Neural-network predictions (not simulated directly)

At the ML-r2SCAN+rVV10 with HSE06 band edges level, NiAl(110) (Pm-3m) deposited on Ba3As2O8(0001) (R-3m) (remark: this method failed a lab check) shows an electron barrier of 2.43 eV.